Surrogate-model predictions

Formula, Space group, System, Functional, Remark, Result
β-Ga2O3, #12, W_Ga-Si_Ga complex, ML-estimated HSE06, shallow levels aren't counted, (2+/+) double donor level above the valence band 3.24 eV
bixbyite Y2O3, -, "interstitial copper (Cu_i) diffusion, +2 charge state", ML-predicted r²SCAN, -, migration barrier 0.91 eV